Output of a DFT surrogate for materials that may not exist

1. Ti$_2$NiZn$_2$ (No. 129): ML-r2SCAN meta-GGA lowest plasmon 14.8 eV
2. Fe$_2$AlTe$_4$ (No. 164): ML-r2SCAN meta-GGA lead of parallel spins over the best other order -145 meV per magnetic atom